A fitted model's guesses for known or invented materials

At the ML-r²SCAN level, BeGeN2 [Pna21] shows a highest LO frequency of the IR-active modes of 952 cm-1.